Predictions of a model fitted to DFT (not simulated directly)

When Sc3NbVN2 (P1, no. 1) is calculated with ML-DFT-r2SCAN, the density of states at the Fermi level is 0.462 per eV per atom. When Nb3MgRh2Al3 (P-62m, no. 189) is calculated with ML-DFT-r2SCAN, the density of states at the Fermi level is 0.432 per eV per atom. When YZn2Al2 (P4/nmm) is calculated with ML-DFT-r2SCAN, the density of states at the Fermi level is 0.252 per eV per atom. When Mg2CrB6 (P6/mmm, no. 191) is calculated with ML-DFT-r2SCAN, the density of states at the Fermi level is 0.140 per eV per atom. When Hf2Pd3Cu4 (C2/m, no. 12) is calculated with ML-DFT-r2SCAN, the density of states at the Fermi level is 0.362 per eV per atom. We ran ML-DFT-r2SCAN on NaScPt6Ag2B2 (P6/mmm) and found that its density of states at the Fermi level is 0.245 per eV per atom. When Nb4CoIr8Pt3 (P4/mmm, no. 123) is calculated with ML-DFT-r2SCAN, the density of states at the Fermi level is 0.404 per eV per atom. When Ba2AsBiSb (P2/m) is calculated with ML-r2SCAN+rVV10, the density of states at the Fermi level is 0.357 per eV per atom. When TaWRhAu (P3) is calculated with ML-DFT-r2SCAN, the density of states at the Fermi level is 0.549 per eV per atom. We ran ML-DFT-r2SCAN on Ta3WMo4 (P4/mmm) and found that its density of states at the Fermi level is 0.477 per eV per atom. When SrNiGe3 (Cmcm) is calculated with ML-DFT-r2SCAN, the density of states at the Fermi level is 0.339 per eV per atom. We ran ML-r2SCAN+rVV10 on TiTa3N6 (P2_1/c, no. 14) and found that its density of states at the Fermi level is 0.203 per eV per atom. We ran ML-r2SCAN+rVV10 on BaSrCuTe3 (P-42m, no. 111) and found that its density of states at the Fermi level is 0.518 per eV per atom. We ran ML-DFT-r2SCAN on Fe3Ge7Sb4PdRh5 (P2/m) and found that its density of states at the Fermi level is 0.322 per eV per atom. We ran ML-DFT-r2SCAN on Y4AgGa3 (P-4m2, no. 115) and found that its density of states at the Fermi level is 0.585 per eV per atom. We ran ML-DFT-r2SCAN on Ca2ScMgO (P4/mmm, no. 123) and found that its density of states at the Fermi level is 0.535 per eV per atom. When Zr6TiGa5 (Immm, no. 71) is calculated with ML-DFT-r2SCAN, the density of states at the Fermi level is 0.680 per eV per atom. When YHfAl6 (P4/mmm) is calculated with ML-DFT-r2SCAN, the density of states at the Fermi level is 0.271 per eV per atom. When Mg4Zr6Sc3Ti3Al2 (Immm) is calculated with ML-DFT-r2SCAN, the density of states at the Fermi level is 0.77 per eV per atom. We ran ML-DFT-r2SCAN on Ni3Pt4Zn2 (C2/m, no. 12) and found that its density of states at the Fermi level is 0.660 per eV per atom. When MgAuGe (P6_3mc, no. 186) is calculated with ML-DFT-r2SCAN, the density of states at the Fermi level is 0.303 per eV per atom. When MgSc5NbAl3InCo (P4mm, no. 99) is calculated with ML-DFT-r2SCAN, the density of states at the Fermi level is 0.521 per eV per atom. When Y4ScCu (P4/mmm) is calculated with ML-DFT-r2SCAN, the density of states at the Fermi level is 0.97 per eV per atom. When AlMoB3 (Cm, no. 8) is calculated with ML-DFT-r2SCAN, the density of states at the Fermi level is 0.166 per eV per atom.